Estimated by a model fitted to DFT

| crystal | space group | case | functional | remark | result |
|---|---|---|---|---|---|
| monoclinic HfO2 | P21/c | La on Hf's site next to P on Hf's site | ML-hybrid DFT (HSE06) | - | pair binding energy (positive means attraction) for (La_Hf–P_Hf)^0 from La_Hf^1- + P_Hf^1+ 0.92 eV |
| C | Fd-3m | Ca on C's site next to interstitial Cl | ML-estimated hybrid DFT (HSE06) | shallow levels aren't counted | (2+/1+) level relative to the valence band maximum 0.21 eV |
| cubic yttria | Ia-3, #206 | complex of a C atom occupying an Y lattice site and an interstitial Na atom (C_Y–Na_i) | ML-predicted hybrid DFT (HSE06) | shallow levels aren't counted | (3−/4−) level relative to the valence band maximum 5.14 eV |
| monoclinic gallium(III) oxide | - | complex of a B atom occupying a Ga lattice site and a Cu atom occupying a Ga lattice site (B_Ga–Cu_Ga) | estimated hybrid DFT (HSE06) | - | pair binding energy (positive means attraction) for EF at midgap 0.35 eV |
| ZnO (zinc(II) oxide) | - | complex of a N atom occupying an O lattice site and a Se atom occupying an O lattice site (N_O–Se_O) | ML-predicted hybrid DFT (HSE06) | - | pair binding energy (positive means attraction) for neutral defects 0.22 eV |
| AlAs (aluminum arsenide) | - | complex of a S atom occupying an As lattice site and a Si atom occupying an Al lattice site (S_As–Si_Al) | estimated hybrid DFT (HSE06) | shallow levels aren't counted | (1+/0) level relative to the valence band maximum 1.63 eV |
| α-quartz SiO2 | P3221 | Cd on Si's site next to P on Si's site | surrogate hybrid DFT (HSE06) | - | pair binding energy (positive means attraction) for neutral defects 6.36 eV |
| rhombohedral LAO | R-3c, #167 | complex of a Cl atom occupying an O lattice site and a Mg atom occupying an Al lattice site (Cl_O–Mg_Al) | ML-hybrid DFT (HSE06) | - | pair binding energy (positive means attraction) for (Cl_O–Mg_Al)^0 from Cl_O^1+ + Mg_Al^1- 0.42 eV |
| GaN (gallium(III) nitride) | - | complex of a Li atom occupying a Ga lattice site and an interstitial Fe atom (Li_Ga–Fe_i) | ML-predicted hybrid DFT (HSE06) | shallow levels aren't counted | (0/1−) level relative to the valence band maximum 2.08 eV |
| Si (silicon) | - | complex of an interstitial Cu atom and an interstitial Mn atom (Cu_i–Mn_i) | ML-hybrid DFT (HSE06) | - | pair binding energy (positive means attraction) for (Cu_i–Mn_i)^2+ from Cu_i^1+ + Mn_i^1+ 0.1 eV |
| ceria (CeO2) | Fm-3m | interstitial Be next to interstitial Ce | ML-hybrid DFT (HSE06) | - | pair binding energy (positive means attraction) for (Be_i–Ce_i)^2+ from Be_i^0 + Ce_i^2+ 0.63 eV |
| tetragonal zirconium dioxide | P42/nmc, #137 | vacancy-mediated N diffusion on the O sublattice, -1 charge state | ML-DFT (r2SCAN) | - | migration barrier 2.29 eV |